Estimated by a model fitted to DFT

With ML-estimated HSE06, we obtain for a complex of a Mo substitutional on Zr and a C substitutional on O in monoclinic zirconia in P21/c, #14 a pairing energy (isolated defects minus complex) for C_{O}[6+] + Mo_{Zr}[2+] ⇌ (C_{O}-Mo_{Zr})[8+] of -2.14 eV.

With ML-estimated HSE06, we obtain for a complex of a Mo substitutional on Ga and a C substitutional on O in beta-gallium oxide in C2/m, #12 a pairing energy (isolated defects minus complex) for C_{O}[0] + Mo_{Ga}[+] ⇌ (C_{O}-Mo_{Ga})[+] of 0.66 eV.

With ML-predicted HSE06, we obtain for a complex of a Sr substitutional on Hf and a Mn substitutional on Hf in monoclinic hafnium oxide in P21/c, #14 a pairing energy (isolated defects minus complex) for neutral pair from neutral constituents of 1.06 eV.